crystal	space group	case	theory	remark	result
Ti11VBi7Ru13	P1	-	ML-r²SCAN	-	formation energy per atom -0.43 eV/atom
tetragonal SrNi4PdF12	#136	(110) surface plane	ML-r²SCAN	-	surface energy 0.73 J m⁻²
monoclinic GaSb15Br48	#8	-	ML-HSE06+D3	-	predicted band gap Eg 3.12 eV
orthorhombic Ca3Zr12Ru2N19	#65	-	ML-GGA-PBEsol	-	electrical resistivity at 300 K 120 μΩ·cm
β-Al1.5In0.25Ga0.25O3/β-Al0.25In0.5Ga1.25O3 heterojunction (substrate: β-In0.25Ga1.75O3(010))	-	-	an ML model of a dielectric-dependent hybrid + spin-orbit coupling	this method failed a lab check	valence band discontinuity ΔEv (positive if higher in β-Al1.5In0.25Ga0.25O3) -0.29 eV
Sr3P2O8 (0001) (R-3m)/InP (100) (F-43m) interface	-	-	ML-r²SCAN+rVV10	this method failed a lab check	W_sep 0.61 J m⁻²
hexagonal PdPtSe2	#194	-	ML-GGA-PBEsol	-	predicted band gap Eg 0.00 eV
amorphous Ga45Al27Zn20Si8 oxide	-	-	ML-r²SCAN+rVV10	a learned potential made the glass	Young's modulus (Y) 110 GPa
Bi2Zr4O11	Cm	-	ML-r²SCAN	-	predicted band gap Eg 3.32 eV
Rh	Fm-3m	dilute Sn solute	ML-r²SCAN	-	enthalpy of dissolution of the solute from its elemental form -0.70 eV
non-crystalline SiBaTiOx (Si:Ba:Ti = 68:24:8)	-	-	ML-r²SCAN	a learned potential made the glass	ΔE_form -3.03 eV/atom
non-crystalline TaSiGeOx (Ta:Si:Ge = 54:26:20)	-	-	ML-r²SCAN+rVV10	a learned potential made the glass	Young's modulus (Y) 75 GPa
trigonal Ti8Ga4CN3	#164	-	ML-r²SCAN	-	bulk elastic modulus 166 GPa
Zr on 6H-SiC (0001)	-	-	ML-r²SCAN with HSE06 band edges	this method failed a lab check	Schottky barrier Φn 0.87 eV
non-crystalline ZnWSiOx (Zn:W:Si = 69:21:10)	-	-	ML-r²SCAN+rVV10	a learned potential made the glass	mass density 5.64 g/cm³
non-crystalline SiAlTaLaOx (Si:Al:Ta:La = 35:32:21:12)	-	-	ML-r²SCAN	a learned potential made the glass	ΔE_form -3.09 eV/atom
monoclinic CaSn(CO3)2	#7	-	ML-HSE06	-	high-frequency dielectric constant 3.01
Mg in hcp Co at 450 K	-	-	ML-r²SCAN	-	intergranular segregation free energy -0.48 eV
rhombohedral Sc2Pd6B	#166	-	ML-r²SCAN	-	elastic shear modulus 40.2 GPa
cubic Co2Zr2O7	#227	-	ML-r²SCAN	-	hole effective mass 4.0 m0
orthorhombic Ga5BiP4	#25	-	ML-r²SCAN+rVV10	-	bulk elastic modulus 77 GPa
rhombohedral In2GeH12	#166	indium vacancy (V_In)	ML-r²SCAN with HSE06 band edges	further charges may be stable	(0/1−) thermodynamic transition level above the valence band edge 2.29 eV
triclinic C8H5BrN2S	#2	(010) surface plane, from the bulk band edges	ML-r²SCAN	-	valence band maximum below the vacuum level 5.58 eV
CoLa in contact with a-ZrO2	-	-	ML-r²SCAN	a learned potential made the glass	unrelaxed work of separation 3.03 J m⁻²
YAlO3 (001) (Pnma) covered by Nb5Te4 (110) (I4/m)	-	-	ML-r²SCAN+rVV10 with HSE06 band edges	this method failed a lab check	Schottky barrier Φn 3.35 eV
non-crystalline AlSiZrOx (Al:Si:Zr = 50:36:14)	-	-	ML-r²SCAN+rVV10	a learned potential made the glass	per-atom formation energy -3.16 eV/atom
HfGa3 on Si (111), with N segregation	-	-	ML-r²SCAN	-	specific interfacial energy 0.62 J m⁻²
NiSi2 (111)/1L-GaSe contact	-	-	ML-r²SCAN+rVV10	-	unrelaxed work of separation W_sep 0.32 J m⁻²
tetragonal distrontium titanate (Sr2TiO4)	#138	at 300 K	ML-r²SCAN	-	isotopically pure lattice thermal conductivity 3.8 W m⁻¹ K⁻¹
a-Nb–Si (72 at.% Nb and 28 at.% Si)	-	-	ML-r²SCAN	a learned potential made the glass	per-atom formation energy -0.30 eV/atom
orthorhombic ordered Sr0.5Ca0.5OsO3	#26	-	ML-HSE06	-	predicted band gap Eg 0.15 eV
tetragonal Cu2Cd3Ge2S8	#81	-	ML-r²SCAN+rVV10	-	bulk elastic modulus 59 GPa